Estimates for ideal, clean interfaces

Task: estimate the ML-r2SCAN+rVV10 result for a film of orthorhombic Pt₂Ge₃(001) on cubic Ca(111).
Answer: work of separation 2.4 J/m²

Q: What does ML-r2SCAN+rVV10 give for a film of cubic HfRu(111) on rutile RuO₂(100)?
A: The work of separation is 3.72 J/m².

Task: estimate the ML-r2SCAN+rVV10 result for a film of B2 TbMg(100) on hexagonal ScB₂(112̄0).
Answer: work of separation 3.08 J/m²

Task: estimate the ML-r2SCAN+rVV10 result for a film of rhombohedral Ni₃Se₂(101̄1) on β′-TaRu(111).
Answer: work of separation 2.93 J/m²

Q: What does ML-r2SCAN+rVV10 give for a film of rock-salt InTe(100) on Cu3Au-type PaIr₃(100)?
A: The work of separation is 2.57 J/m².

Task: estimate the ML-r2SCAN+rVV10 result for a film of tetragonal Pd₄Se(001) on orthorhombic Sr₂Sn(100) (remark: this method failed a lab check: work of separation).
Answer: work of separation 2.78 J/m²

Task: estimate the ML-r2SCAN+rVV10 result for a film of orthorhombic CaCl₂(110) on rhombohedral RbHoS₂(101̄4).
Answer: work of separation 0.64 J/m²

Q: What does ML-r2SCAN+rVV10 give for a film of fcc Pd(111) on tetragonal Hf₃Si₂(110)?
A: The work of separation is 5.46 J/m².

Q: What does ML-r2SCAN+rVV10 give for a film of rhombohedral MoB₂(101̄1) on orthorhombic Rb₂ZnCl₄(011) (remark: this method failed a lab check: work of separation)?
A: The work of separation is 0.73 J/m².

Q: What does ML-r2SCAN+rVV10 give for Pm-3m TiIr3(111) on P3221 SiO2(10-10) (remark: this method failed a lab check: work of separation)?
A: The work of separation is 3.07 J/m².

Q: What does ML-r2SCAN+rVV10 give for R-3c Zr3O(11-23) on Fm-3m Al(110)?
A: The work of separation is 2.87 J/m².

Task: estimate the ML-r2SCAN+rVV10 result for Pt(111) on N-ended TaN(0001) (tungsten carbide structure) (remark: this method has passed no lab check, and failed one on pairs that react).
Answer: work of separation 2.45 J/m²

Task: estimate the ML-r2SCAN+rVV10 result for a film of orthorhombic Hf₃AlN(010) on tetragonal Ta₄N₅(100).
Answer: work of separation 3.78 J/m²

Q: What does ML-r2SCAN+rVV10 give for a film of monoclinic HfS₃(001) on monoclinic YTaO₄(001)?
A: The work of separation is 0.29 J/m².

Task: estimate the ML-r2SCAN+rVV10 result for a film of cubic Ir(111) on tetragonal CuInSe₂(101) (remark: this method failed a lab check: work of separation).
Answer: work of separation 1.85 J/m²

Q: What does ML-r2SCAN+rVV10 give for Pnma GdScO3(100) on Pnma Bi2S3(100)?
A: The work of separation is 0.68 J/m².